{"formula": "monoclinic ZnIn2HfN4", "sg": "#7", "xc": "ML-DFT (r2SCAN)", "shear modulus [GPa]": 56}
{"formula": "hexagonal Ta4ZnTiC2", "sg": "#187", "xc": "ML-DFT (r2SCAN)", "shear modulus [GPa]": 102}
{"formula": "monoclinic La2Mg4Cd15Ga9", "sg": "#8", "xc": "ML-DFT (r2SCAN)", "shear modulus [GPa]": 23.9}
{"formula": "Pb2HfSi", "sg": "Pnma", "xc": "ML-DFT (PBEsol)", "shear modulus [GPa]": 28.3}
{"formula": "tetragonal CuSrFe4O8", "sg": "#121", "xc": "ML-r2SCAN+U", "shear modulus [GPa]": 44.5}
{"formula": "MgWPt6", "sg": "Amm2", "xc": "ML-DFT (r2SCAN)", "shear modulus [GPa]": 97}
{"formula": "monoclinic K2ThMo3S9", "sg": "#12", "xc": "ML-DFT (r2SCAN)", "shear modulus [GPa]": 14.7}
{"formula": "tetragonal ScGa5Ni2W", "sg": "#139", "xc": "ML-DFT (r2SCAN)", "shear modulus [GPa]": 76}
{"formula": "tetragonal La2H5", "sg": "#141", "xc": "ML-DFT (r2SCAN)", "shear modulus [GPa]": 40.3}
{"formula": "tetragonal Y2MoO6", "sg": "#111", "xc": "ML-r2SCAN+U", "shear modulus [GPa]": 43.0}
{"formula": "tetragonal AgCuZnSeS4", "sg": "#82", "xc": "ML-r2SCAN+rVV10", "shear modulus [GPa]": 19.3}
{"formula": "PaPuO6", "sg": "I4/m", "xc": "ML-DFT (r2SCAN)", "shear modulus [GPa]": 38.1}
{"formula": "tetragonal SrIrAuGa2", "sg": "#129", "xc": "ML-DFT (r2SCAN)", "shear modulus [GPa]": 25.9}
{"formula": "Sr2(O2)F2", "sg": "P-1", "xc": "ML-r2SCAN+rVV10", "shear modulus [GPa]": 33.0}
{"formula": "tetragonal CrZrTaO6", "sg": "#102", "xc": "ML-r2SCAN+U", "shear modulus [GPa]": 106}
{"formula": "hexagonal SrMnS3", "sg": "#194", "xc": "ML-r2SCAN+U+rVV10", "shear modulus [GPa]": 22.5}
{"formula": "tetragonal MnTiNbN2", "sg": "#129", "xc": "ML-DFT (r2SCAN)", "shear modulus [GPa]": 139}
{"formula": "Ba2Zn9P6N4", "sg": "Ibam", "xc": "ML-DFT (r2SCAN)", "shear modulus [GPa]": 51}
{"formula": "tetragonal SrAu2Te2", "sg": "#141", "xc": "ML-r2SCAN+rVV10", "shear modulus [GPa]": 9.2}
{"formula": "trigonal NaCsZn4Sc2O8", "sg": "#164", "xc": "ML-DFT (r2SCAN)", "shear modulus [GPa]": 54}
{"formula": "monoclinic K4Cu2Te2S", "sg": "#15", "xc": "ML-r2SCAN+rVV10", "shear modulus [GPa]": 7.6}
{"formula": "cubic AuCr4S8", "sg": "#216", "xc": "ML-DFT (r2SCAN)", "shear modulus [GPa]": 21.8}
{"formula": "rhombohedral Pb5Cd3Se8", "sg": "#166", "xc": "ML-r2SCAN+rVV10", "shear modulus [GPa]": 27.3}
{"formula": "monoclinic Ni2Al9", "sg": "#14", "xc": "ML-DFT (r2SCAN)", "shear modulus [GPa]": 65}